The (010) surface plane of LaSmGaAlO₆ in Pc, no. 7 was studied in ML-DFT-r2SCAN, where its surface energy equals 1.45 J/m².

The (11-26) surface plane of GdMg₄₂Al₄Ga₈ in R3, no. 146 was studied in ML-DFT-r2SCAN, where its surface energy equals 0.78 J/m².

Within ML-DFT-r2SCAN, the (01-11) surface plane of Ba₆TiPt₁₁ in P3m1, no. 156 is found to have a surface energy of 0.80 J/m².

The (114) surface plane of NiAl₂O in I-4m2, no. 119 was studied in ML-DFT-r2SCAN, where its surface energy equals 0.97 J/m².

Within ML-DFT-r2SCAN, the (10-17) surface plane of Sc₄IrCu₂Ga in R-3m, no. 166 is found to have a surface energy of 1.52 J/m².

Within ML-DFT-r2SCAN, the (30-1) surface plane of Sr₂CaPd₂ in C2, no. 5 is found to have a surface energy of 0.58 J/m².

Within ML-DFT-PBEsol, the (001) surface plane of Ca₃Sc₂Ti₃₀V₅N₄₀ in P-4m2, no. 115 is found to have a surface energy of 1.03 J/m².

Within ML-DFT-r2SCAN, the (001) surface plane of La₃As₂Cl in Immm, no. 71 is found to have a surface energy of 0.71 J/m².

Within ML-r2SCAN+rVV10, the (01-1) surface plane of Cs₂Tl₄V₃Se₈S₂ in P-1, no. 2 is found to have a surface energy of 0.22 J/m².

Within ML-DFT-r2SCAN, the (110) surface plane of Li₃Y₉Ga₈Sn₂ in P4/mmm, no. 123 is found to have a surface energy of 1.09 J/m².

Within ML-DFT-r2SCAN, the (010) surface plane of Zr₃Sn₂IrO₁₀ in Amm2, no. 38 is found to have a surface energy of 0.83 J/m².

Within ML-DFT-r2SCAN, the (110) surface of Sr2Ba(SeO4)F4 in Pmma is found to have a surface energy of 0.49 J/m².

The (10-12) surface plane of Ta₃C₂S₂ in P3m1, no. 156 was studied in ML-DFT-r2SCAN, where its surface energy equals 1.19 J/m².

Within ML-DFT-r2SCAN, the (010) surface of LuSc22MoSe24O24 in P1 is found to have a surface energy of 0.54 J/m².

Within ML-r2SCAN+rVV10, the (101) surface plane of Gd₂H₂IBrCl₂ in P2₁, no. 4 is found to have a surface energy of 0.31 J/m².

The (10-1) surface plane of Mg₄In₈Sn₄AsP₁₅ in Cm, no. 8 was studied in ML-r2SCAN+rVV10, where its surface energy equals 0.88 J/m².